Surrogate-model predictions

α-quartz silica, defect pair of a P substitutional on Si and a P substitutional on O | surrogate HSE06 hybrid DFT (remark: shallow levels aren't counted) | (+3/+2) charge transition level above the VBM 0.35 eV
3C-silicon carbide, migration of the Li_Si–V_Si pair, singly positive | estimated HSE06 hybrid DFT | migration barrier 4.89 eV